Predictions of a model fitted to DFT for materials that may not exist (not first-principles results).

When the (112) facet of Bi2O2Se (space group No. 139) is calculated with ML-r2SCAN, the ionization potential is 4.94 eV.

We ran ML-HSE06 on Hf7O16Te (space group No. 1) and found that its estimated band gap is 4.78 eV.

We ran ML-r2SCAN on amorphous HfSiO4 covered by crystalline HfC (remark: a learned potential made the glass; this method failed a lab check) and found that its effective work function is 4.71 eV.

When the Bi12SiO20(110)/Cu2SiSe3(010) interface is calculated with ML-r2SCAN+rVV10 (remark: this method failed a lab check), the work of separation is 0.78 J/m².

We ran ML-r2SCAN+rVV10 on Be(0001) deposited on Li3PO4(010) (remark: this method failed a lab check) and found that its work of separation is 0.45 J/m².

When the Ca5Si3/AlN(10-10) metal-semiconductor junction is calculated with ML-r2SCAN with HSE06 band edges (remark: this method failed a lab check), the electron barrier is 2.50 eV.

When amorphous ZrO2 covered by Re3Ag is calculated with ML-r2SCAN (remark: a learned potential made the glass), the unrelaxed work of separation is 1.13 J/m².

When amorphous Sr15Sb13Ga5Te67 is calculated with ML-r2SCAN+rVV10 (remark: a learned potential made the glass), the Young's modulus is 22.9 GPa.

When the ScPdSb(100)/WSe2(0001) interface is calculated with ML-r2SCAN+rVV10 (remark: this method failed a lab check), the work of separation is 0.51 J/m².

When CoZn4Zr5 (space group No. 123) is calculated with ML-r2SCAN, the bulk modulus is 116 GPa.

When a dilute Mn dopant in bcc Ca is calculated with ML-r2SCAN, the heat of solution from its element is 0.73 eV.

We ran ML-r2SCAN on Cd2GeO4 (space group Fd-3m) and found that its bulk modulus is 158 GPa.

When Ni2In on c-BN(110) is calculated with ML-r2SCAN with HSE06 band edges (remark: this method failed a lab check), the electron barrier is 2.67 eV.

We ran ML-r2SCAN on amorphous Ni-Si-Ta alloy (28 at.% Si and 6 at.% Ta, balance Ni) (remark: a learned potential made the glass) and found that its density is 8.44 g/cm³.

We ran ML-r2SCAN on BiF5Sr (space group No. 15) and found that its energy of formation is -3.25 eV per atom.

When Ag3P4Sc3 (space group No. 220) is calculated with ML-r2SCAN, the shear modulus is 31.7 GPa.

When a β-AlGaO3/β-Ga2O3 heterostructure, strained to β-Al1.25In0.25Ga0.5O3 (−201) is calculated with an ML model of a dielectric-dependent hybrid with spin–orbit coupling (remark: this method failed a lab check), the hole barrier from the first layer into the second is -0.21 eV.

When a-Hf-C-H (35 at.% C and 7 at.% H, balance Hf, 2.418 g/cm3) is calculated with ML-r2SCAN+rVV10 (remark: a learned potential made the glass), the formation energy is -0.41 eV/atom.

We ran ML-DD-RSH-CAM on interstitial Br (Br(i)) in Br4MgRb2 (space group No. 65) (remark: further charges may be stable) and found that its transition level above valence band (0/-1) is 3.22 eV.

We ran ML-HSE06 on Bi6Ge3La18Sc3SiTe11 (space group No. 63) and found that its estimated band gap is 0.00 eV.

We ran ML-PBEsol on the (110) facet of FNaO3Sr3 (space group No. 217) and found that its ionization potential is 3.40 eV.

When TiN(001) deposited on Bi2O3(010) is calculated with ML-r2SCAN+rVV10 with HSE06 band edges, the electron barrier is 0.55 eV.

When amorphous Sb oxynitride with 27% N is calculated with ML-r2SCAN (remark: a learned potential made the glass), the formation energy is -1.26 eV/atom.

When amorphous HfO2 covered by largely disordered Ni3Zr is calculated with ML-r2SCAN (remark: a learned potential made the glass), the unrelaxed work of separation is 3.46 J/m².